Estimated by a model fitted to DFT

At the ML-predicted r²SCAN+rVV10 level, I41md NbP(001) on Fddd RuAl2(001) (remark: this method failed a lab check: work of separation) shows a work of separation of 3.91 J/m2.
At the ML-predicted r²SCAN+rVV10 level, Pm-3m TbMg(110) on P-421c Pd4Se(100) shows a work of separation of 3.8 J/m2.
At the ML-predicted r²SCAN+rVV10 level, orthorhombic IrSi(101) on top of cubic CaTe(100) (remark: this method failed a lab check: work of separation) shows a work of separation of 0.74 J/m2.
According to ML-predicted r²SCAN+rVV10, orthorhombic V6Si5(110) on top of tetragonal KInTe2(100) (remark: this method failed a lab check: work of separation) has a work of separation of 1.45 J/m2.
At the ML-predicted r²SCAN+rVV10 level, cubic NbRh3(110) on top of tetragonal Pd4S(100) shows a work of separation of 4.39 J/m2.
At the ML-predicted r²SCAN+rVV10 level, tetragonal TiGa3(001) on top of orthorhombic InSbS3(001) (remark: this method failed a lab check: work of separation) shows a work of separation of 1.51 J/m2.
According to ML-predicted r²SCAN+rVV10, P-3m1 ZrSe2(0001) on I41/amd TiO2(112) has a work of separation of 0.2 J/m2.
According to ML-predicted r²SCAN+rVV10, cubic FeRh(110) on top of trigonal MgO2H2(0001) (remark: this method failed a lab check: work of separation) has a work of separation of 0.34 J/m2.
At the ML-predicted r²SCAN+rVV10 level, Pm-3n V3Sb(110) on Pa-3 MgTe2(110) (remark: this method failed a lab check: work of separation) shows a work of separation of 3.53 J/m2.
At the ML-predicted r²SCAN+rVV10 level, tetragonal FeNi(101) on top of hexagonal Pd2Si(0001) shows a work of separation of 3.49 J/m2.
According to ML-predicted r²SCAN+rVV10, orthorhombic CuSe2(010) on top of monoclinic BiVO4(010) (remark: this method failed a lab check: work of separation) has a work of separation of 0.44 J/m2.
According to ML-predicted r²SCAN+rVV10, P63/mmc Pt2Si3(0001) on Fm-3m RbBr(100) (remark: this method failed a lab check: work of separation) has a work of separation of 0.5 J/m2.
At the ML-predicted r²SCAN+rVV10 level, orthorhombic NiSi(001) on top of orthorhombic TiGe2(111) shows a work of separation of 2.2 J/m2.
At the ML-predicted r²SCAN+rVV10 level, Ba(110) deposited on OsB2(210) (remark: this method has passed no lab check, and failed one on pairs that react) shows a work of separation of 2.12 J/m2.
At the ML-predicted r²SCAN+rVV10 level, cubic HfB12(111) on top of hexagonal Os(0001) shows a work of separation of 6.48 J/m2.
According to ML-predicted r²SCAN+rVV10, cubic SmRh(110) on top of hexagonal WN(10-10) has a work of separation of 2.67 J/m2.
According to ML-predicted r²SCAN+rVV10, rhombohedral Sb2Te3(0001) on top of tetragonal ZnF2(110) has a work of separation of 0.28 J/m2.
At the ML-predicted r²SCAN+rVV10 level, hexagonal Ti(0001) on top of orthorhombic ZrGe2(010) shows a work of separation of 4.5 J/m2.
At the ML-predicted r²SCAN+rVV10 level, hexagonal ZrB2(10-11) on top of cubic PaIr3(100) shows a work of separation of 4.95 J/m2.
According to ML-predicted r²SCAN+rVV10, orthorhombic CoGe2(111) on top of cubic TiN(100) has a work of separation of 1.23 J/m2.
According to ML-predicted r²SCAN+rVV10, cubic BAs(110) on top of rhombohedral Tl2O(0001) has a work of separation of 0.35 J/m2.
At the ML-predicted r²SCAN+rVV10 level, orthorhombic CrB4(100) on top of hexagonal TiB2(10-11) shows a work of separation of 4.29 J/m2.
At the ML-predicted r²SCAN+rVV10 level, cubic Ra(100) on top of orthorhombic HfGe2(010) shows a work of separation of 1.62 J/m2.
At the ML-predicted r²SCAN+rVV10 level, Pnma Fe3C(010) on P6/mmm TaB2(0001) shows a work of separation of 5.05 J/m2.